crystal & method & remark & φ$_{Bn}$ [eV] \\
\hline
Ir(111) contact to TiS$_{3}$ monolayer & ML-r²SCAN+rVV10 with HSE06 band edges & this method failed a lab check & 0.16 \\
Ru(10-11) contact to WSi$_{2}$N$_{4}$ monolayer & ML-r²SCAN+rVV10 with HSE06 band edges & this method failed a lab check & 0.61 \\
monolayer MoSi2N4 on Zn(10-10) & ML-r²SCAN+rVV10 with HSE06 band edges & this method failed a lab check & 0.55 \\
CuZn(110) contact to ZrSe$_{2}$ monolayer & ML-r²SCAN+rVV10 with HSE06 band edges & this method failed a lab check & 0.24 \\
monolayer Sb2Te3 on TaC(100) & ML-r²SCAN+rVV10 with HSE06 band edges & this method failed a lab check & -0.39 \\
monolayer WSSe (Se side down) on Ag(100) & ML-r²SCAN+rVV10 with HSE06 band edges & this method failed a lab check & 0.76 \\
monolayer phosphorene on Ru(10-11) & ML-r²SCAN+rVV10 with HSE06 band edges & this method failed a lab check & 0.55 \\
Mg(10-10) contact to PtS$_{2}$ monolayer & ML-r²SCAN+rVV10 with HSE06 band edges & this method failed a lab check & 1.13 \\
Hf(10-10) contact to MoSe$_{2}$ monolayer & ML-r²SCAN+rVV10 with HSE06 band edges & this method failed a lab check & 0.87 \\
Co(0001) contact to WSSe monolayer (Se side down) & ML-r²SCAN+rVV10 with HSE06 band edges & this method failed a lab check & 0.87 \\
monolayer BiOBr on VSe2 & ML-r²SCAN+rVV10 with HSE06 band edges & this method failed a lab check & 0.34 \\
PtTe$_{2}$ contact to α-In$_{2}$Se$_{3}$ monolayer (tetrahedral In down) & ML-r²SCAN+rVV10 with HSE06 band edges & this method failed a lab check & 0.39 \\
monolayer SnS on TiTe2 & ML-r²SCAN+rVV10 with HSE06 band edges & this method failed a lab check & 1.72 \\
monolayer MoSe2 on Pt(100) & ML-r²SCAN+rVV10 with HSE06 band edges & this method failed a lab check & 0.99 \\
monolayer ZrS2 on Ir(111) & ML-r²SCAN+rVV10 with HSE06 band edges & this method failed a lab check & 0.67 \\
ZrTe$_{2}$ contact to PtTe$_{2}$ monolayer & ML-r²SCAN+rVV10 with HSE06 band edges & this method failed a lab check & 0.88 \\